We used a machine-learned model to estimate what the named method would give for every value below; these are not calculations or measurements. Some random noise has been added.

ML-predicted r2SCAN+rVV10 puts the relaxed separation work (lower of the values for leaving the impurity on the film or on the substrate) for the Al(001)/rutile-type TiO2(110) stack with 1.4e15 Cr atoms per square centimetre between the layers (remark: this method failed a lab check: a work of adhesion's change between two substrates) at 2.2 J/m².
Estimated work of separation after relaxation for the TiN(001)-on-tetragonal zirconia-type HfO2(101) interface carrying Mg at 11.1 atoms per nm² (remark: not checked against measurements) (ML-predicted r2SCAN): about 0.7 J/m².
For Al(001) on ζ-Fe2N-type Mo2C(110) with an amount of O equivalent to 1/2 ML between them (remark: this method has passed no lab check, and failed one on pairs that react), the ML-predicted r2SCAN+rVV10 work of separation (relaxed separated slabs minus the joined interface, per unit area, with the impurity on its preferred side) is 2.92 J/m².
In the ML-predicted r2SCAN+rVV10 description of an overlayer of Au(001) on WO3(001) (monoclinic tungsten trioxide structure) with Al at a dose of 9.2e14 cm^-2 at the buried interface (remark: this method failed a lab check: a work of adhesion's change between two substrates), the relaxed work of separation is 1.3 J/m².
[ML-predicted r2SCAN+rVV10] The film-substrate work of separation (including relaxation, with the impurity remaining on the surface where it is more stable) for the Mo(110)/Y2O3(110) (bixbyite structure) interface with H at 12.6 atoms per nm² (remark: this method failed a lab check: a work of adhesion's change between two substrates) is about 0.9 J/m2.
